Estimated by a model fitted to DFT

Crystal, Symmetry, Case, Theory, Result
monoclinic HfO2, -, interstitial Na as a nearest neighbour of Si occupying one Hf site, surrogate HSE06, fixed-charge binding energy for Si_Hf(-2) + Na_i(+1) → Si_Hf–Na_i(-1) 1.35 eV
SiC, F-43m, "migration of interstitial W, 3C, charge 0", ML-estimated HSE06, diffusion barrier 2.26 eV